Neural-network predictions for real and hypothetical materials (not simulated directly)

When an a-Sc2Hf2O7/4H-SiC gate stack is calculated with ML-r2SCAN with hybrid band edges (remark: a learned potential made the glass; this method failed a lab check), the electron barrier is 0.7 eV. We ran ML-r2SCAN with HSE06 band edges on YIr on top of β-Ga2O3(010) (remark: this method failed a lab check) and found that its electron barrier is 0.1 eV. When largely disordered TiZr on amorphous HfSiO4 is calculated with ML-r²SCAN (remark: a learned potential made the glass), the unrelaxed work of separation is 3.5 J/m². We ran ML-r²SCAN on Na2ZnSi (P63/mmc) and found that its plasma frequency is 1.6 eV. When Hf6MnVGa3C3 (P-1) is calculated with ML-r²SCAN, the resistivity at 300 K is 70 μΩ cm. When interstitial H (H_i) in lutetium selenide Lu2Se3 (Ia-3) is calculated with an ML model of the study of a defect (r2SCAN+rVV10, against HSE06's band edges) (remark: further charges may be stable), the defect's formation energy in mid-gap, under the growth that favours it is 1.7 eV. We ran ML-r²SCAN on the ruthenium germanide RuGe4 (P3121) and found that its plasma frequency is 1.4 eV. When the radium lanthanum nickel oxide RaLa3Ni2O8 (Amm2) is calculated with ML-r2SCAN+U, the formation energy is -2.8 eV per atom. We ran ML-r2SCAN+rVV10 on amorphous Ge18Sn3S53Se26 (remark: a learned potential made the glass) and found that its density is 3.1 g/cm³. We ran an ML model of a dielectric-dependent hybrid+SOC on the interface of BaHfxGe1−xO3 (x = 0.75) with LaxBi1−xLuO3 (x = 0.5) on YScO3(001) (remark: this method failed a lab check) and found that its hole barrier from the first layer into the second is -1.5 eV. We ran ML-HSE06+D3 on the cadmium gallium chloride CdGaCl4 (Pbca) and found that its predicted band gap is 4.1 eV. We ran ML-r²SCAN on Ca2InSbO6 (P21/m) and found that its bulk modulus is 156 GPa.